Machine-learning estimates, not calculations

ML-r²SCAN+rVV10 gives AgCuS(001) covered by Ga(100) (remark: this method failed a lab check: work of separation) a separation work of 1.5 J/m2. ML-r²SCAN+rVV10 predicts that SrSn(010) covered by CrO₂(110) has a separation work of 2.2 J/m2. ML-r²SCAN+rVV10 predicts that ScCl₃(0001) covered by Ca₂Pt₃O₈(0001) has a separation work of 0.4 J/m2. ML-r²SCAN+rVV10 gives P63/mmc Na3P(10-10) on R-3c Fe2O3(0001) a separation work of 2.3 J/m2.